{"formula": "KGaSe3", "sg": "P21/c", "case": "(111) surface", "xc": "ML-r2SCAN", "surface energy per unit area [J/m^2]": 0.16}
{"formula": "Th2C (1 1 1) surface", "sg": "Pnma", "xc": "ML-r2SCAN", "surface energy per unit area [J/m^2]": 1.08}